# Values estimated by a neural network for real and hypothetical materials (not simulated directly)

crystal	symmetry	system	theory	result
Ba2AlTaO6	Fm-3m	temperature: 300	ML-r2SCAN	isotropic average of the lattice thermal conductivity tensor at 300 K without isotopic disorder (phonon Boltzmann equation, r2SCAN meta-GGA) 9.7 W/m-K
Ba4As2S	I-42d	at 300 K	ML-r²SCAN+rVV10	lattice thermal conductivity without isotope scattering 1.09 W/m-K
Bi8Te3S6O3	P-1	temperature: 300	ML-r²SCAN+rVV10	isotropic average of the lattice thermal conductivity tensor at 300 K without isotopic disorder (phonon Boltzmann equation, r2SCAN meta-GGA) 0.89 W/m-K
SrZn2Sn3O9	P21/m	at 300 kelvin	ML-r²SCAN+U	lattice thermal conductivity without isotope scattering 4.5 W/m-K
Bi10PdO9Br10	P-4	at 300 kelvin	ML-r2SCAN	lattice thermal conductivity without isotope scattering 0.80 W/m-K
BaTbCuS3	Cmcm	at 300 K	ML-r2SCAN	lattice thermal conductivity without isotope scattering 2.49 W/m-K
La4W5O17	P-1	-	ML-r2SCAN	isotropic average of the lattice thermal conductivity tensor at 300 K without isotopic disorder (phonon Boltzmann equation, r2SCAN meta-GGA) 3.7 W/m-K
TiGe2B9As3O24	P21/c	at 300 kelvin	ML-r2SCAN	lattice thermal conductivity without isotope scattering 2.64 W/m-K
Zn2SnTe4	I-42m	-	ML-r²SCAN+rVV10	isotropic average of the lattice thermal conductivity tensor at 300 K without isotopic disorder (phonon Boltzmann equation, r2SCAN meta-GGA) 4.5 W/m-K
Sr2Br3Cl	I41/acd	at 300 K	ML-r²SCAN+rVV10	lattice thermal conductivity without isotope scattering 0.92 W/m-K
GaGe3N5	P1	at 300 kelvin	ML-r2SCAN	lattice thermal conductivity without isotope scattering 66 W/m-K
BaZn2Se2	Pnma	-	ML-r²SCAN+rVV10	isotropic average of the lattice thermal conductivity tensor at 300 K without isotopic disorder (phonon Boltzmann equation, r2SCAN meta-GGA) 1.50 W/m-K
RbCrO2	R-3m	at 300 kelvin	ML-r2SCAN	lattice thermal conductivity without isotope scattering 18.2 W/m-K
Sr2NiSeO6	P21/c	at 300 kelvin	ML-r²SCAN+U	lattice thermal conductivity without isotope scattering 2.90 W/m-K
SnWO4	Pa-3	temperature: 300	ML-r2SCAN	isotropic average of the lattice thermal conductivity tensor at 300 K without isotopic disorder (phonon Boltzmann equation, r2SCAN meta-GGA) 0.70 W/m-K
La(SO4)Cl	P21/c	at 300 kelvin	ML-r2SCAN	lattice thermal conductivity without isotope scattering 1.07 W/m-K